Estimates for ideal, clean interfaces

formula  functional  remark  result
F-43m GaSb(110) on P63/mmc K3Bi(0001)  ML-predicted r2SCAN+rVV10  -  work of separation (WoS) 0.4 J m⁻²
Cu₂GeTe₃(101)/DyH₂(111)  ML-predicted r2SCAN+rVV10  -  work of separation (WoS) 1.3 J m⁻²
ScSe(100)/PdCu₃(111)  ML-predicted r2SCAN+rVV10  -  work of separation (WoS) 1.9 J m⁻²
TaAs(001)/RuGe(100)  ML-predicted r2SCAN+rVV10  this method failed a lab check: work of separation  work of separation (WoS) 4.8 J m⁻²
rhombohedral Al₂O₃(0001)/ZnF₂(101)  ML-predicted r2SCAN+rVV10  -  work of separation (WoS) 1.2 J m⁻²
WC(11-20)/VIr₃(100)  ML-predicted r2SCAN+rVV10  -  work of separation (WoS) 5.6 J m⁻²
Pt(001) on Sc2Si2O7(110) (thortveitite structure)  ML-predicted r2SCAN+rVV10  this method failed a lab check: a work of adhesion's change between two substrates  interfacial cleavage energy 1 J m⁻²
NbB(010)/ZnP₂(001)  ML-predicted r2SCAN+rVV10  this method failed a lab check: work of separation  work of separation (WoS) 2.5 J m⁻²
Nb₃Te(100)/AlP(110)  ML-predicted r2SCAN+rVV10  this method failed a lab check: work of separation  work of separation (WoS) 2.1 J m⁻²
I4/mcm CuAl2(110) on I-42d SiO2(101)  ML-predicted r2SCAN+rVV10  this method failed a lab check: work of separation  work of separation (WoS) 2.3 J m⁻²
Sr₂PdO₃(001)/AlP(110)  ML-predicted r2SCAN+rVV10  -  work of separation (WoS) 1 J m⁻²
Ba₃As₂O₈(0001)/IrF₃(0001)  ML-predicted r2SCAN+rVV10  -  work of separation (WoS) 1.3 J m⁻²